# Approximate values from a learned model for materials that may not exist (not calculations)

formula & symmetry & system & method & remark & result \\
\hline
Li3Ba2AsN4 & No. 15 & - & ML-HSE06 & - & ε_s 20 \\
Ge0.19As0.05Te0.25S0.51 glass & - & - & ML-r2SCAN+rVV10 & a learned potential made the glass & material density 3.6 g/cm³ \\
HfTiP4 & No. 191 & (10-12) surface & ML-RPBE & - & RPBE adsorption energy of O -1.0 eV \\
InSb–AlAs heterointerface, (001) orientation, at the in-plane lattice constant of GaSb & - & - & ML-HSE06 + spin-orbit coupling & this method failed a lab check & band offset CBM(AlAs) − CBM(InSb) 0.0 eV \\
Nb4GeC3 & P63/mmc & (10-11) surface & ML-r2SCAN & - & surface energy σ 2.1 J m⁻² \\
Rb2TlIn3O6 & No. 143 & (11-21) surface & ML-r2SCAN & - & ionisation energy 4.2 eV \\
TiRhCuIn & F-43m & - & ML-r2SCAN & - & plasma energy ħω_p 3.6 eV \\
Nb2MgRh2 & No. 15 & neutral Nb vacancy, Nb-rich & ML-r2SCAN & - & defect formation energy 2.4 eV \\
Ca3TmSc2In10Fe5 & R3m & (10-17) surface & an ML model of the study of adsorption in HSE06 (starting from r2SCAN's structures) & - & adsorption energy E_ads of COOH calculated with the HSE06 hybrid functional -2.0 eV \\
WMoSi & Fmmm & (131) surface & ML-r2SCAN & - & workfunction 4.6 eV \\
TiGa8Cu6Ni8 & I4/m & - & ML-r2SCAN & - & G-modulus 52 GPa \\
Hf0.54Ta0.31Sr0.08Ti0.07O2.075 glass & - & - & ML-r2SCAN & a learned potential made the glass & low-frequency dielectric constant 19 \\